Machine-learning estimates, not calculations

- litharge-type SnO, F_O-W_Sn complex: ML-estimated HSE06 (remark: shallow levels aren't counted) ε(+3/+2) − E_V 0.2 eV
- diamond, Ru on interstitial sites carrying total charge +1: ML-r2SCAN migration barrier 2.07 eV
- zinc-blende ZnS (F-43m), vacancy of S next to interstitial Ni: estimated HSE06 binding energy (positive if they attract) (v_S(+2) + Ni_i(0) → v_S–Ni_i(+2)) 0.69 eV
- rutile TiO2, Sr on Ti's site next to interstitial H: ML-HSE06 (remark: shallow levels aren't counted) transition level above valence band (+1/-1) 0.69 eV
- MgO (Fm-3m), Hf_Mg-S_O pair: surrogate HSE06 complex binding energy for total charge +2 0.07 eV
- monoclinic Ga2O3, As replacing a Ga atom next to Sn substituting for Ga: surrogate HSE06 binding energy of the neutral pair 0.05 eV
- bixbyite In2O3, substitutional S on the O site with interstitial Cl as its nearest neighbour: surrogate HSE06 energy gain upon S_O(0) + Cl_i(+1) → S_O–Cl_i(+1) 0.24 eV
- alpha-quartz GeO2 (P3121), P atom occupying an O site paired with Ti at a Ge site: ML-predicted HSE06 (remark: shallow levels aren't counted) thermodynamic +1/0 level above the valence band 2.94 eV
- zinc-blende AlAs, nearest-neighbour pair of the Si-on-As substitution and F substituting for As: surrogate HSE06 complex binding energy, F_As(+1) + Si_As(-1) → F_As–Si_As(0) 0.5 eV
- beta-Si3N4, Li at a Si site paired with a vacant Si site: surrogate HSE06 (remark: shallow levels aren't counted) distance of the +1/0 level below the conduction band 5.24 eV
- tetragonal SrTiO3, first-neighbour pair formed by As at a site normally held by O and one S atom in place of a host O atom: ML-HSE06 (remark: shallow levels aren't counted) thermodynamic charge transition level (+7/+5) from the valence band 1.25 eV
- zinc-blende GaAs, F on As moving with a neighbouring V_As with charge +3: ML-r2SCAN activation energy for migration 2.27 eV
- 4H-SiC, Mn interstitial beside B substituting for C: ML-HSE06 binding energy evaluated at the conduction band's bottom 0.4 eV
- Sc2O3 (Ia-3), diffusing Pd interstitials with charge 0, bixbyite: ML-estimated r2SCAN long-range migration barrier 0.93 eV
- hexagonal La2O3, single Si atom replacing La with one Na atom in an interstitial position as its nearest neighbour: ML-HSE06 stabilization energy of the pair in Si_La(+1) + Na_i(+1) → Si_La–Na_i(+2) 0.4 eV
- α-quartz SiO2 (P3221), one Fe atom in an interstitial position adjacent to one Cu atom in an interstitial position: ML-predicted HSE06 binding energy of the +3 complex -1.52 eV
- sapphire (Al2O3), first-neighbour pair formed by a single Fe interstitial and one N atom in place of a host O atom: ML-predicted HSE06 (remark: shallow levels aren't counted) +5/+4 thermodynamic level (from VBM) 0.06 eV
- wurtzite GaN, nearest-neighbour configuration of the Ga_N substitutional defect and one Mn atom in place of a host Ga atom: ML-HSE06 neutral binding energy 2.32 eV
- HfSiO4 (I41/amd), O vacancy immediately neighbouring a single Lu atom replacing Si: ML-estimated HSE06 (remark: shallow levels aren't counted) transition level above valence band (+2/+1) 0.47 eV
- wurtzite AlN, La_Al-V_Al complex: ML-HSE06 (remark: shallow levels aren't counted) ε(-1/-2) above the valence band maximum 2.53 eV
- ZnO, +3 state of diffusing N interstitials, wurtzite: surrogate r2SCAN migration barrier 1.33 eV
- monoclinic ZrO2, Ag_Zr-Sr_Zr complex: surrogate HSE06 binding energy for E_F pinned at the conduction band's bottom -0.79 eV
- Si (Fd-3m), migration of interstitial Zr, diamond-cubic, charge +1: estimated HSE06 energy barrier for diffusion (excluding formation) 2.3 eV
- HfO2 (Pca21), Na_Hf-Fe_i complex: ML-predicted HSE06 (remark: shallow levels aren't counted) +1/0 transition level relative to the CBM (downward) 4.46 eV
- zinc-blende SiGe (F-43m), In on Ge's site next to P on Ge's site, an ordered alloy: ML-estimated HSE06 complex binding energy for total charge 0 0.4 eV
- rutile SnO2, substitutional F on the O site in the first coordination shell of As substituting for O: surrogate HSE06 binding energy at E_F = mid-gap 0 eV
- orthorhombic Si2N2O, Ga on Si's site next to Se on O's site: ML-predicted HSE06 binding energy (attraction positive) for Ga_Si(+1) + Se_O(+2) → Ga_Si–Se_O(+3) 2.68 eV
- Cu2O (Pn-3m), first-neighbour pair formed by interstitial K and a single Cd atom replacing Cu: ML-estimated HSE06 complex binding energy for total charge +1 0.16 eV
- InGaZnO4 (P2/m), Al_Ga substitutional defect next to Fe at a site normally held by Zn, an ordered alloy: ML-estimated HSE06 charge-neutral pair binding energy 0.04 eV
- Y3Al5O12 (Ia-3d), Sb_i, q = +3, garnet: ML-predicted r2SCAN migration barrier 1.36 eV
- Hf0.5Zr0.5O2 in hafnia's polar orthorhombic form, with Hf and Zr in alternate (001) planes, nearest-neighbour pair of Te occupying one O site and the Ta_Zr substitutional defect: ML-HSE06 pair binding energy (Ta_Zr(+1) + Te_O(+2) → Ta_Zr–Te_O(+3)) 0.08 eV
- fluorite CaF2, Y_Ca substitutional defect paired with the Ga_Ca substitutional defect at nearest-neighbour distance: ML-HSE06 binding energy of the pair in charge state +2 -0.18 eV